# A fitted model's guesses for materials that may not exist (not simulated directly)

According to ML-r²SCAN with HSE06's shift, glassy Si0.64Al0.36O0.54N0.85 (remark: a learned potential made the glass; this method failed a lab check) has a RI at 633 nm of 1.875.